## Fm-3m BaF2(111)/Fm-3m KI(110)
ML-r²SCAN+rVV10 with HSE06 band edges results
band offset VBM(BaF2) − VBM(KI): -3.3 eV

## P63mc CdSe(11-20)/P4/nmm PbBrF(001)
ML-r²SCAN+rVV10 with HSE06 band edges results
band offset VBM(CdSe) − VBM(PbBrF): 1.4 eV

## P3121 AlAsO4(0001) on R-3 YI3(0001)
ML-r²SCAN+rVV10 with HSE06 band edges results
band offset VBM(AlAsO4) − VBM(YI3): -2.1 eV

## P212121 GeF2(101)/P63/mmc MoS2(0001)
ML-r²SCAN+rVV10 with HSE06 band edges results
band offset VBM(GeF2) − VBM(MoS2): -1.4 eV

## Pm-3m BaSnO3(100)/P42/mnm SnO2(110)
ML-r²SCAN+rVV10 with HSE06 band edges results
band offset VBM(BaSnO3) − VBM(SnO2): 0.5 eV

## F-43m GaP(110) on Pnma SrIn2S4(001)
ML-r²SCAN+rVV10 with HSE06 band edges results
band offset VBM(GaP) − VBM(SrIn2S4): 1.3 eV

## P-3m1 CaCd2As2(0001) on P-4m2 HgCdTe2(112) [zincblende (110)]
ML-r²SCAN+rVV10 with HSE06 band edges results
band offset VBM(CaCd2As2) − VBM(HgCdTe2): 0.4 eV

## Pnma CaZrO3(010)/P-4m2 InGaAs2(001) [zincblende (100)]
ML-r²SCAN+rVV10 with HSE06 band edges results
band offset VBM(CaZrO3) − VBM(InGaAs2): -2.9 eV

## P-31m BaSb2O6(10-11)/R-3m Ba3As2O8(01-12), lattice match 2
ML-r²SCAN+rVV10 with HSE06 band edges results
band offset VBM(BaSb2O6) − VBM(Ba3As2O8): -0.3 eV

## Fm-3m NaH(100)/P63mc PbI2(0001) [4H polytype]
ML-r²SCAN+rVV10 with HSE06 band edges results
band offset VBM(NaH) − VBM(PbI2): 1.5 eV

## I-42d AgAlTe2(101) on Pca21 Bi2MoO6(100)
ML-r²SCAN+rVV10 with HSE06 band edges results
band offset VBM(AgAlTe2) − VBM(Bi2MoO6): 2.6 eV

## Fm-3m BaF2(110)/I-42d AgBTe2(110)
ML-r²SCAN+rVV10 with HSE06 band edges results
band offset VBM(BaF2) − VBM(AgBTe2): -3.7 eV